Machine-learning estimates, not calculations

{"compound": "Al(111) on top of ZnSnF6(11-20)", "method": "ML-r²SCAN+rVV10", "remark": "this method failed a lab check: work of separation", "work of separation [J/m²]": 1.04}
{"compound": "Ti2GaN(0001) on top of NdNbO4(22-1)", "method": "ML-r²SCAN+rVV10", "remark": "this method failed a lab check: work of separation", "work of separation [J/m²]": 2.65}
{"compound": "F-43m SiC(110) on Fm-3m NaI(110)", "method": "ML-r²SCAN+rVV10", "work of separation [J/m²]": 0.7}
{"compound": "RuAl(110) coating on NaTaO3(010)", "method": "ML-r²SCAN+rVV10", "remark": "this method failed a lab check: a work of adhesion's change between two substrates", "work of separation [J/m²]": 0.79}